Within ML-r²SCAN+rVV10, Ba5(AsO4)3F apatite is found to have an E_form of -2.71 eV per atom.
Tl2CuUS4 in P2/m was studied in ML-r²SCAN+rVV10, where its E_form equals -0.92 eV per atom.